# Learned estimates of DFT results for real and hypothetical materials (not calculations)

Crystal, Symmetry, Case, Method, Remark, Result
triclinic Ag2TlMg2F7, No. 1, -, ML-r²SCAN, -, formation energy -2.66 eV/atom
Rb2AgSb, Cmcm, at 300 K, ML-r²SCAN+rVV10, -, isotopically pure lattice thermal conductivity 0.85 W/(m K)
F-43m BAs(110) on Cmce BaB2Se6(001), -, -, ML-r²SCAN+rVV10, this method failed a lab check, work of separation 0.38 J/m²
Ti7B10C2, Immm, (010) surface, ML-r²SCAN, -, adsorption energy of CO by r2SCAN -2.93 eV
monoclinic Ca2SrBi2S6, No. 9, -, "ML-r²SCAN, over all directions", -, electron effective mass 0.51 m_e
orthorhombic NbV9Cr5Pb3O33, No. 36, -, ML-r²SCAN+U, -, predicted band gap 1.25 eV
tetragonal Sr2Ti2As2OF2, No. 139, (0 0 1) slab, ML-r²SCAN+rVV10, -, surface energy 0.86 J/m2
TaTi4Ni, C2/c, "neutral Ni vacancy, Ni-rich", ML-r²SCAN, -, formation energy 2.35 eV